ML-r2SCAN+rVV10 gives Ba5GeBi2 (Pnma) a max. phononic bandgap width of 6 cm^-1. ML-r²SCAN predicts that MnPdFeSe4 (Cm) has a max. phononic bandgap width of 7 cm^-1. ML-r²SCAN gives rhombohedral BaRu$_{2}$O$_{6}$ (No. 146) a max. phononic bandgap width of 57 cm^-1. ML-r2SCAN+rVV10 gives orthorhombic PbBaLiTe$_{2}$S (No. 63) a max. phononic bandgap width of 68 cm^-1. ML-r²SCAN predicts that orthorhombic MgSiSF$_{4}$ (No. 57) has a max. phononic bandgap width of 94 cm^-1. ML-r2SCAN+rVV10 gives orthorhombic BaAlAgTe$_{2}$S$_{2}$ (No. 21) a max. phononic bandgap width of 76 cm^-1. ML-r²SCAN predicts that Sr7Ca2Ru8Pt2O34 (P-1) has a max. phononic bandgap width of 34 cm^-1. ML-r²SCAN gives GaPOSe3 (P1) a max. phononic bandgap width of 361 cm^-1. ML-r²SCAN predicts that hexagonal Zr$_{5}$Sn$_{3}$P (No. 193) has a max. phononic bandgap width of 37 cm^-1. ML-r²SCAN predicts that triclinic Zn$_{2}$HfGeO$_{6}$ (No. 2) has a max. phononic bandgap width of 42 cm^-1. ML-r2SCAN+U gives tetragonal Sr$_{2}$NiO$_{3}$F (No. 129) a max. phononic bandgap width of 12 cm^-1. ML-r²SCAN gives triclinic Rb$_{4}$Cu$_{3}$Ge$_{3}$P$_{6}$N$_{6}$ (No. 2) a max. phononic bandgap width of 178 cm^-1. ML-r2SCAN+U predicts that tetragonal BaCo$_{2}$P$_{2}$O$_{8}$ (No. 142) has a max. phononic bandgap width of 276 cm^-1. ML-r²SCAN predicts that tetragonal WSi$_{4}$B$_{4}$ (No. 113) has a max. phononic bandgap width of 55 cm^-1. ML-r²SCAN gives tetragonal LaCo$_{2}$B$_{2}$ (No. 139) a max. phononic bandgap width of 108 cm^-1. ML-r²SCAN predicts that trigonal LiYBe$_{2}$H$_{8}$ (No. 164) has a max. phononic bandgap width of 456 cm^-1.